## AlGaN2(000-1) contacted by V2B3
ML-r2SCAN meta-GGA results
interfacial energy: 2.1 J m-2

## Cu1 Sc1 Zn4 (Pmma, No. 51)
ML-r2SCAN meta-GGA results
unscreened plasma frequency: 4.5 eV

## Ni(111) on NaCl(001) (rock salt structure)
ML-r²SCAN+rVV10 with HSE06 band edges results
n-type barrier height: 2.7 eV

## ordered CdSiAs0.5P1.5 (C2, No. 5), As-site C
ML-r²SCAN with HSE06 band edges results
remark: further charges may be stable
acceptor ionization energy (0/−): 0.0 eV

## Mo1 N3 Y1 (Ama2, No. 40)
ML-r2SCAN meta-GGA results
ε(0): 20

## (101)-oriented Be1 Li1 Pt2 surface (I4/mmm, No. 139)
ML-r2SCAN meta-GGA results
work function Φ: 3.9 eV

## orthorhombic calcium bismuth niobate, Nb monovacancy
ML-r²SCAN with HSE06 band edges results
remark: further charges may be stable
acceptor ionization energy (0/−): 1.4 eV

## Ba3 Mo1 O9 W2 (P63/mmc, No. 194), 300 K
ML-r²SCAN+U results
lattice thermal conductivity κ_pure of isotopically pure material: 5 W/m-K

## Nb3N2 (Immm), (001) surface
ML-RPBE results
adsorption energy of atomic hydrogen at the GGA-RPBE level: -0.2 eV

## (001)-oriented Fe2 Si2 Tm1 surface (I4/mmm, No. 139)
ML-r2SCAN meta-GGA results
work function Φ: 2.7 eV

## CuZn(110)–RuO2(110) (rutile type) interface
ML-r²SCAN+rVV10 results
remark: this method failed a lab check
work of separation (WoS): 2.0 J m-2

## Ga2 Lu3 Mn3 Si1 (P-62m, No. 189)
ML-r2SCAN meta-GGA results
enthalpy of formation: -0.5 eV atom⁻¹

## 1L-MoTe2/graphite
ML-r²SCAN+rVV10 results
unrelaxed W_sep: 0.3 J m-2

## (0001)-oriented Hf1 Sn2 surface (P6422, No. 181)
ML-r2SCAN meta-GGA results
surface energy σ: 1.3 J m-2

## amorphous Fe69Zr26Ta5
ML-r2SCAN meta-GGA results
remark: a learned potential made the glass
formation energy per atom (E_form): 0.1 eV atom⁻¹

## amorphous As10Sn9Se81
ML-r²SCAN with HSE06's shift results
remark: a learned potential made the glass; this method failed a lab check
predicted E_Tauc: 1.4 eV

## B2 Mg3 Nb2 O11 (P-1, No. 2)
ML-r2SCAN meta-GGA results
predicted VBM–CBM gap: 3.9 eV

## brownmillerite Ca2MnGaO5 (Ima2, No. 46)
ML-r²SCAN+U results
electron effective mass m*: 0.7 m₀

## As1 Ga1 Sc4 Se2 (P2/m, No. 10)
ML-r2SCAN meta-GGA results
predicted VBM–CBM gap: 0.0 eV

## Cd3 Ge1 Na2 O6 (C2/m, No. 12)
ML-r2SCAN meta-GGA results
ion-clamped dielectric constant: 4.1

## Zn4NiSb2Ir (Pnma), (102) surface
ML-r²SCAN+rVV10 results
surface energy σ: 1.0 J m-2

## GaAs/In0.125Al0.1875Ga0.6875As grown on In0.3125Al0.25Ga0.4375As(110)
ML-HSE06+SOC results
remark: this method failed a lab check
hole barrier from GaAs into In0.125Al0.1875Ga0.6875As: 0.1 eV

## fcc Pt(111) on β-BaO2H2(10-1)
ML-r²SCAN+rVV10 with HSE06 band edges results
remark: this method failed a lab check
n-type barrier height: 3.8 eV

## Cd1 Na2 Te5 (I4/mcm, No. 140)
ML-r2SCAN meta-GGA results
enthalpy of formation: -0.5 eV atom⁻¹